Estimates, from a fitted model

For each compound: ML-estimated formation enthalpy [eV/atom]; ML-estimated fusion temperature [K]; ML-estimated thermal conductivity κ [W/(cm K)]; ML-estimated volume per atom [Å³ per atom]
platinum mononitride (PtN) 0.35, 1378, 0.76, 11.74
TaH<sub>5</sub> 0.09, 499, 0.19, 7.29
As<sub>0.68</sub>P<sub>0.32</sub> -0.01, 877, 0.08, 21.3
Er<sub>2</sub>Sn<sub>3</sub>S<sub>3</sub>Se<sub>3</sub> -1.21, 1290, 0.009, 25.4
TaCo2Ge -0.39, 1767, 0.14, 12.95
Cs<sub>4</sub>EuI<sub>6</sub> -1.79, 921, 0.0061, 51.4
CuLi<sub>6</sub>MoO<sub>13</sub>S<sub>3</sub> -1.91, 920, 0.019, 11.73
YBe<sub>13</sub> -0.18, 1881, 0.59, 9.54
La<sub>2</sub>MnGe<sub>3</sub> -0.75, 1461, 0.017, 22.5
Mo0.6Pt3.4 -0.14, 1767, 0.18, 15.01
Li2K2MoO5 -2.18, 1032, 0.018, 14.69
In<sub>4</sub>CO<sub>4</sub> -1.34, 1434, 0.065, 17.23
Bi<sub>2</sub>FeNi<sub>3</sub> 0.01, 1010, 0.10, 16.23
Ni<sub>2</sub>MnZr -0.37, 1500, 0.19, 14.31
Ge<sub>0.7</sub>Sn<sub>0.3</sub> 0.03, 784, 0.078, 25.9
Ag<sub>1.84</sub>Na<sub>0.15</sub>Se -0.20, 1052, 0.0023, 21.3